Estimated by a model fitted to DFT

estimated r2SCAN+rVV10 run on P-421c Pd4Se(001) on F-43m BN(100) (remark: this method failed a lab check: work of separation) finished: work per unit area to separate the interface into two free surfaces = 3.8 J m⁻²
estimated r2SCAN+rVV10 run on ZnWO4(010)/SiC2N4(100) finished: work per unit area to separate the interface into two free surfaces = 0.8 J m⁻²
estimated r2SCAN+rVV10 run on Al3Sc(111) on Ti-ended CaTiO3(010) (orthorhombic perovskite structure) (remark: this method failed a lab check: a work of adhesion's change between two substrates) finished: reversible work per unit area to separate the interface into two free surfaces = 1.56 J m⁻²
estimated r2SCAN+rVV10 run on Ta2N(11-2-1)/NbBO4(110) (remark: this method failed a lab check: work of separation) finished: work per unit area to separate the interface into two free surfaces = 2.42 J m⁻²
estimated r2SCAN+rVV10 run on CoAl(110)/ScB2(10-11) finished: work per unit area to separate the interface into two free surfaces = 3.58 J m⁻²
estimated r2SCAN+rVV10 run on Be(10-11)/LiZn(111) finished: work per unit area to separate the interface into two free surfaces = 1.61 J m⁻²
estimated r2SCAN+rVV10 run on Ag(001) on Mg-ended KMgF3(001) (cubic perovskite structure) (remark: this method failed a lab check: a work of adhesion's change between two substrates) finished: reversible work per unit area to separate the interface into two free surfaces = 0.47 J m⁻²
estimated r2SCAN+rVV10 run on Ag(100)/FeSi(100) (remark: this method failed a lab check: work of separation) finished: work per unit area to separate the interface into two free surfaces = 2.42 J m⁻²
estimated r2SCAN+rVV10 run on ZnF2(100)/LiNbO2(0001) finished: work per unit area to separate the interface into two free surfaces = 0.77 J m⁻²
estimated r2SCAN+rVV10 run on LaMg2(110)/ThSe2(101) (remark: this method failed a lab check: work of separation) finished: work per unit area to separate the interface into two free surfaces = 1.27 J m⁻²
estimated r2SCAN+rVV10 run on tetragonal YSi2(103)/ScGe2(010) finished: work per unit area to separate the interface into two free surfaces = 1.91 J m⁻²
estimated r2SCAN+rVV10 run on hexagonal CdS(0001)B/RbTbSe2(0001) finished: work per unit area to separate the interface into two free surfaces = 0.56 J m⁻²
estimated r2SCAN+rVV10 run on I-43d Cu15Si4(100) on I4/mcm Mo5Si3(100) finished: work per unit area to separate the interface into two free surfaces = 4.1 J m⁻²
estimated r2SCAN+rVV10 run on HfW2(110)/TmTl(100) finished: work per unit area to separate the interface into two free surfaces = 3.55 J m⁻²
estimated r2SCAN+rVV10 run on Ti6O(0001)/TbZn(110) finished: work per unit area to separate the interface into two free surfaces = 3.12 J m⁻²
estimated r2SCAN+rVV10 run on HfTe2(0001)/LaZn5(10-10) finished: work per unit area to separate the interface into two free surfaces = 1.14 J m⁻²